Machine-learning estimates, not calculations

Within estimated HSE06, La occupying one Mg site and an empty O lattice site on neighbouring sites in MgO in Fm-3m (remark: shallow levels aren't counted) is found to have a +3/+2 level, VBM-referenced of 1.95 eV.
Cu substituting for Hf and a single H interstitial side by side in monoclinic HfO2 was studied in ML-HSE06 (remark: shallow levels aren't counted), where its transition level for 0/-1 relative to the VBM equals 1.68 eV.
Within ML-estimated HSE06, In in place of one Zr atom next to Mn substituting for Zr in monoclinic ZrO2 (remark: shallow levels aren't counted) is found to have an energy of the -1/-2 transition above the valence band top of 2.17 eV.
Within estimated HSE06, C occupying one O site paired with Si on the O sublattice at nearest-neighbour distance in alpha-quartz GeO2 in P3121 (remark: shallow levels aren't counted) is found to have a +2/+1 level relative to the VBM of 2.93 eV.
The Ni interstitial in the first coordination shell of Be at a site normally held by Al in α-Al2O3 in R-3c was studied in estimated HSE06 (remark: shallow levels aren't counted), where its +2/+1 level relative to the VBM equals 1.24 eV.
Within ML-HSE06, a complex of Si on the O site and a Mn interstitial in tetragonal rutile SnO2 (remark: shallow levels aren't counted) is found to have a thermodynamic charge transition level (+6/+5) from the valence band of 0.86 eV.
Within ML-HSE06, a nearest-neighbor pair of oxygen at a nitrogen site and a Ba_Si substitution in β-Si3N4 (remark: shallow levels aren't counted) is found to have a -1/-3 ionization level above the VBM of 5.38 eV.
The first-neighbour pair formed by the Al-on-C substitution and P at a site normally held by Si in 4H-SiC was studied in surrogate HSE06 (remark: shallow levels aren't counted), where its energy of the +2/+1 transition above the valence band top equals 0.29 eV.